Properties predicted by machine learning for materials that may not exist

Task: estimate the ML-DFT (r2SCAN) result for the Rb4Mg3Cr3O14 (010) surface (P222_1).
Answer: VBM depth below vacuum 5.54 eV

Q: What does ML-DFT (r2SCAN) give for the LiBaY3SnS4 (010) surface (Cm)?
A: The VBM depth below vacuum is 3.54 eV.

Task: estimate the ML-r2SCAN+rVV10 result for the copper(II) thiocyanate (001) surface (P-1).
Answer: VBM depth below vacuum 6.36 eV

Q: What does ML-r2SCAN+rVV10 give for the (11-1) surface of P2Te2S (C2/m)?
A: The VBM depth below vacuum is 5.07 eV.

Task: estimate the ML-DFT (r2SCAN) result for the Y2VFeTe3Se3 (10-1) surface (P1).
Answer: VBM depth below vacuum 5.27 eV

Task: estimate the ML-DFT (r2SCAN) result for the BeGeAs2 (210) surface (P4_12_12).
Answer: VBM depth below vacuum 5.23 eV

Task: estimate the ML-DFT (r2SCAN) result for the ordered ZnSn0.5Si0.5N2 (010) surface (Pmn2_1).
Answer: VBM depth below vacuum 5.40 eV

Q: What does ML-DFT (r2SCAN) give for the GeSn2S6 (11-1) surface (C2/c)?
A: The VBM depth below vacuum is 6.26 eV.

Q: What does ML-r2SCAN+rVV10 give for the Ag3VTe4 (100) surface (P-43m)?
A: The VBM depth below vacuum is 4.26 eV.

Q: What does ML-DFT (r2SCAN) give for the ordered AgIn0.5Al0.5SeS (001) surface (C2)?
A: The VBM depth below vacuum is 5.83 eV.

Task: estimate the ML-DFT (r2SCAN) result for the indium fluoride (11-23) surface (R-3c).
Answer: VBM depth below vacuum 9.21 eV

Q: What does ML-DFT (r2SCAN) give for the lanthanum oxide (001) surface (Pnma)?
A: The VBM depth below vacuum is 5.20 eV.

Q: What does ML-DFT (r2SCAN) give for the orthorhombic CuLa2O4 (100) surface?
A: The VBM depth below vacuum is 4.89 eV.

Task: estimate the ML-r2SCAN+rVV10 result for the (100) surface of Sr2InO3Br (P4/nmm).
Answer: VBM depth below vacuum 4.86 eV

Q: What does ML-DFT (r2SCAN) give for the Mg7O2C3 (10-10) surface (P6_3mc)?
A: The VBM depth below vacuum is 3.10 eV.

Q: What does ML-DFT-PBEsol give for the (101) surface of B2Po2O7 (C2/m)?
A: The VBM depth below vacuum is 5.87 eV.